Estimates for ideal, clean interfaces

ML-r2SCAN+rVV10 predicts that the MgB2(10-11)/WSi2(110) interface has an ideal work of separation (W_sep) of 2.97 J/m².
ML-r2SCAN+rVV10 predicts that P-4m2 InGaSb2(001) [zincblende (100)] on F-43m InAs(100) has an ideal work of separation (W_sep) of 1.93 J/m².
ML-r2SCAN+rVV10 predicts that Fe(110) on Si-ended Ti3SiC2(0001) (312 MAX structure) (remark: this method has passed no lab check, and failed one on pairs that react) has a separation work of 4.47 J/m².
ML-r2SCAN+rVV10 predicts that Pcca BiGaO3(100) on Pnma Sr3GeO(010) has an ideal work of separation (W_sep) of 1.51 J/m².
ML-r2SCAN+rVV10 predicts that the ZrTe2(0001)/CdAs2O6(10-10) interface (remark: this method failed a lab check: work of separation) has an ideal work of separation (W_sep) of 0.35 J/m².
ML-r2SCAN+rVV10 gives the NdSe(100)/HgCdTe2(001) [zincblende (100)] interface (remark: this method failed a lab check: work of separation) an ideal work of separation (W_sep) of 0.91 J/m².
ML-r2SCAN+rVV10 gives the Pd2Si(0001)/Nd2O3(0001) interface (remark: this method failed a lab check: work of separation) an ideal work of separation (W_sep) of 1.35 J/m².
ML-r2SCAN+rVV10 gives the VB(111)/YRh2(100) interface an ideal work of separation (W_sep) of 4.02 J/m².
ML-r2SCAN+rVV10 predicts that the ZrB12(111)/TmMg(100) interface has an ideal work of separation (W_sep) of 4.39 J/m².
ML-r2SCAN+rVV10 gives the SrMoO4(001)/SrSb2O6(10-12) interface an ideal work of separation (W_sep) of 1.12 J/m².
ML-r2SCAN+rVV10 gives Pnma CaH2(100) on P3121 BeF2(10-10) an ideal work of separation (W_sep) of 0.95 J/m².
ML-r2SCAN+rVV10 gives a NiAl(110)/ScB2(10−11) (aluminium diboride structure) stack (remark: this method has passed no lab check, and failed one on pairs that react) a separation work of 3.06 J/m².
ML-r2SCAN+rVV10 gives the YIr2(111)/Gd2BiO2(001) interface an ideal work of separation (W_sep) of 2.91 J/m².
ML-r2SCAN+rVV10 gives the LaRh2(111)/Ti2AlN(0001) interface an ideal work of separation (W_sep) of 3.17 J/m².
ML-r2SCAN+rVV10 gives the MgAu(100)/NiSi2(110) interface an ideal work of separation (W_sep) of 2.03 J/m².
ML-r2SCAN+rVV10 predicts that R-3m B13C2(0001) on Pm-3m SmRh(111) has an ideal work of separation (W_sep) of 3.7 J/m².